Task: estimate the ML-r2SCAN result for Ge2 Si3 Sn5 Sr2 Ti3 [No. 2].
Answer: plasma frequency 2.8 eV

Q: What does ML-r2SCAN give for Be1 Bi1 P1 Si1 [No. 9]?
A: The mean lattice thermal conductivity with one isotope of each element at 300 K by the Boltzmann equation in r2SCAN is 35 W/(m K).

Q: What does ML-r2SCAN give for the crystalline HfN–HfO$_{2}$ interface (remark: a learned potential made the glass; this method failed a lab check)?
A: The effective work function is 3.5 eV.

Task: estimate the ML-r2SCAN+rVV10 with HSE06 band edges result for the Sb(0001)/HfSiO$_{4}$(100) interface.
Answer: electron barrier 2.7 eV